Surrogate-model predictions

Task: estimate the ML-estimated r²SCAN+rVV10 result for Ni$_{2}$Si(100) [Pnma]/Ti$_{3}$Al(10-10) [P6$_{3}$/mmc].
Answer: ideal work of separation 4.5 J/m²